Machine-learning estimates for real and hypothetical materials (not first-principles results):

Q: What does ML-r2SCAN+rVV10 give for 1L-α-In2Se3 (octahedral In down)/Ti2CCl2?
A: The unrelaxed work of separation is 0.24 J/m².

Task: estimate the ML-r2SCAN with HSE06 band edges result for Cu vacancy in BaCuAs (space group P-6m2) (remark: further charges may be stable).
Answer: transition level above valence band (+1/0) 0.01 eV

Q: What does ML-r2SCAN with HSE06 band edges give for substitutional beryllium on the boron site in SmBS3O12 (space group C2/c) (remark: further charges may be stable; 4f levels left out)?
A: The transition level above valence band (0/-1) is 1.88 eV.

Q: What does ML-r2SCAN meta-GGA give for the Ta7Cr7BiP28(131) surface (space group Cmmm)?
A: The work function is 4.75 eV.